crystal & space group & theory & mean electron effective mass [m_e] \\
\hline
monoclinic AgTe$_{2}$Cl & P2$_{1}$/c, no. 14 & ML-r²SCAN+rVV10 & 0.67 \\